Crystal & Method & Interface dipole barrier [eV] \\
\hline
monoclinic PaOBr3(10-1)/tetragonal InGaSb2(001) [zincblende (100)] junction & ML-r2SCAN+rVV10 & 0.72 \\
cubic YB6(111)/cubic HfO2(110) junction & ML-r2SCAN+rVV10 & 1.85 \\
tetragonal MnAl(001)/cubic Mg3NF3(100) junction & ML-r2SCAN+rVV10 & 1.54 \\
body-centered tetragonal In(110)/hexagonal MoTe2(0001) junction, lattice match 2 & ML-r2SCAN+rVV10 & -0.15 \\
orthorhombic AlGaN2(010) [wurtzite (10-10)]/cubic Ge(110) junction & ML-r2SCAN+rVV10 & -0.39 \\
cubic SrO(100)/cubic GaAs(110) junction & ML-r2SCAN+rVV10 & -1.53 \\
X1-La2SiO5(10-1)/rhombohedral TlSbTe2(0001) junction & ML-r2SCAN+rVV10 & -0.12 \\
cubic BaF2(111)/trigonal SrGeTeO6(0001) junction & ML-r2SCAN+rVV10 & 1.03 \\
R-3m SrCN2(01-12) on Fd-3m La2Zr2O7(110) & ML-r2SCAN+rVV10 & -0.21 \\
C2/c Lu2SiO5(11-1) on Pmc21 AlGaN2(010) [wurtzite (10-10)] & ML-r2SCAN+rVV10 & -0.83 \\
cubic Ca3BiN(110)/tetragonal InGaSb2(100) [zincblende (110)] junction & ML-r2SCAN+rVV10 & -2.45 \\
orthorhombic Sr3Sn2O7(001)/rhombohedral InF3(10-14) junction & ML-r2SCAN+rVV10 & -2.51 \\
trigonal Sb2Te(0001)/orthorhombic RuGa2(010) junction & ML-r2SCAN+rVV10 & -0.51 \\
hexagonal Dy(10-11)/tetragonal ZrO2(001) junction & ML-r2SCAN+rVV10 & -0.69 \\
cubic TiN(100)/orthorhombic Ta3N5(110) junction, lattice match 3 & ML-r2SCAN+rVV10 & -1.28 \\
MAX-phase Zr2InN(0001)/cubic In2O3(100) junction & ML-r2SCAN+rVV10 & -0.03 \\